Estimated by a model fitted to DFT

La2SiO5(100)–Zr(0001) interface by surrogate r²SCAN+rVV10 (remark: this method failed a lab check: a work of adhesion's change between two substrates) -> work of separation (WoS) 1.61 J m⁻²
hexagonal LaGa2(0001)/cubic ScB12(100) junction by surrogate r²SCAN+rVV10 -> work of interfacial separation 2.99 J m⁻²
rhombohedral B13C2(0001)/C15 MgCu2(111) junction by surrogate r²SCAN+rVV10 -> work of interfacial separation 3.32 J m⁻²
cubic ZnS(110)/trigonal CaI2(0001) junction by surrogate r²SCAN+rVV10 -> work of interfacial separation 0.2 J m⁻²
AlB2-type YbSi2(11-20)/hexagonal CdSe(10-10) junction by surrogate r²SCAN+rVV10 (remark: this method failed a lab check: work of separation) -> work of interfacial separation 0.89 J m⁻²
P21/m In6S7(100) on R-3m Ca2AsI(0001) by surrogate r²SCAN+rVV10 -> work of interfacial separation 0.26 J m⁻²
trigonal MgO2H2(0001)/trigonal CaMg2Sb2(0001) junction by surrogate r²SCAN+rVV10 -> work of interfacial separation 0.6 J m⁻²
tetragonal TiAl(101)/rhombohedral MgB9N(0001) junction by surrogate r²SCAN+rVV10 (remark: this method failed a lab check: work of separation) -> work of interfacial separation 4.23 J m⁻²
P63/mmc Li3As(0001) on Immm CsS(010) by surrogate r²SCAN+rVV10 -> work of interfacial separation 0.35 J m⁻²
fcc Cu(111)/rhombohedral CsICl2(11-20) junction by surrogate r²SCAN+rVV10 (remark: this method failed a lab check: work of separation) -> work of interfacial separation 1.37 J m⁻²
monoclinic Pt6Si5(001)/cubic Sc3InN(110) junction by surrogate r²SCAN+rVV10 -> work of interfacial separation 3.38 J m⁻²
tetragonal NbPd3(112)/cubic PdCu3(110) junction by surrogate r²SCAN+rVV10 -> work of interfacial separation 3.37 J m⁻²